Approximate values: calculated results with some random noise added.

If approximate DFT (r2SCAN) is used for niobium in copper at 500 K, the resulting grain boundary segregation energy for the lowest-energy site is about -0.84 eV.
What does approximate DFT (r2SCAN) give for the grain boundary segregation energy for the lowest-energy site of titanium in tantalum at 900 K? -0.42 eV.
Evaluating the grain boundary segregation energy for the lowest-energy site for arsenic in cobalt at 900 K with approximate DFT (r2SCAN) gives about -0.73 eV.
This section concerns strontium in palladium at 400 K, whose grain boundary segregation energy for the lowest-energy site in approximate DFT (r2SCAN) is -1.4 eV.
